Predictions of a model fitted to DFT for real and hypothetical materials (not calculations).

- CaPt₂SrZn [P4̄m2, #115]: ML-r2SCAN highest plasma frequency 4.27 eV
- Cr₃Cs₂Cu₃KTe₉ [P2₁/m, #11]: ML-r2SCAN+rVV10 highest plasma frequency 2.77 eV
- Au₅Mg₄Pd₂ [P2/m, #10]: ML-r2SCAN highest plasma frequency 6.34 eV
- FeMg₄Mn₃Sb₄ [P6̄m2, #187]: ML-r2SCAN highest plasma frequency 2.24 eV
- In₄Pd₂Y₅ [Pbam, #55]: ML-r2SCAN highest plasma frequency 4.03 eV
- BaSi4Ge8Sb6Pd2 [R-3m]: ML-r2SCAN+rVV10 highest plasma frequency 1.44 eV
- As₃La₄Te [Pmmm, #47]: ML-r2SCAN+rVV10 highest plasma frequency 3.34 eV
- AlCa₃Cu₄ [P4/mmm, #123]: ML-r2SCAN highest plasma frequency 5.43 eV